* In0.125Al0.6875Ga0.1875N/In0.3125Ga0.6875N on GaN(0001): ML-HSE06 with spin–orbit coupling (remark: this method failed a lab check) hole barrier from the first layer into the second -0.66 eV
* SrCe2MgS5 (I4/mcm, no. 140), evaluated at temperature T = 300 K: ML-r²SCAN isotopically pure lattice thermal conductivity 1.17 W/(m K)
* MoTaRuCoAs2 (P21/m): ML-r²SCAN shear modulus 90 GPa
* Sr2ZnBiP (P21/m), interstitial Si, in the growth that favours it most: ML-r²SCAN+rVV10 with HSE06 band edges (remark: further charges may be stable) formation energy with Fermi level in mid gap 2.34 eV
* Al9V12Cr3Sn2Au7 (Pmmm, no. 47): ML-r²SCAN bulk modulus 121 GPa
* interface between Ti and a-ZrO2, interfacial oxygen 7 nm⁻²: ML-r²SCAN (remark: a learned potential made the glass; this method failed a lab check) effective work function 3.66 eV
* YOF(0001)/Zr3Al3C5(0001) interface: ML-r²SCAN+rVV10 (remark: this method failed a lab check) work of separation 0.98 J/m²
* InP/In0.3125Al0.25Ga0.4375As on InAs(110): ML-HSE06 with spin–orbit coupling (remark: this method failed a lab check) hole barrier from the first layer into the second -0.36 eV
* Ce2S3F (Ibam, no. 72): ML-HSE estimated band gap 0.00 eV
* In0.3125Ga0.6875As0.75Sb0.25–In0.6875Al0.3125As0.625P0.375 heterointerface, coherently strained to (001)-oriented InP: ML-HSE06 with spin–orbit coupling (remark: this method failed a lab check) hole barrier from the first layer into the second 0.56 eV
* zirconium(IV) nitride (Zr3N4) (Pnma, no. 62), (100) surface: ML-r²SCAN ionization energy 5.59 eV
* TlBi(SeO4)2 (R-3): ML-r²SCAN electronic permittivity by r2SCAN 3.59
* Ga2AsSb(001) with a TiRh3 overlayer: ML-r²SCAN with HSE06 band edges (remark: this method failed a lab check) electron barrier 0.19 eV
* BiTl3Te6 (P21/m, no. 11): ML-r²SCAN and r²SCAN+rVV10 electronic permittivity 20.5
* amorphous Hf52As48 oxide: ML-r²SCAN with HSE06's shift (remark: a learned potential made the glass; this method failed a lab check) estimated Tauc gap 5.11 eV
* Ga0.5In0.5P–GaP0.4375As0.5625 heterointerface, coherently strained to (001)-oriented InP: ML-HSE06 with spin–orbit coupling (remark: this method failed a lab check) electron barrier from the first layer into the second -0.05 eV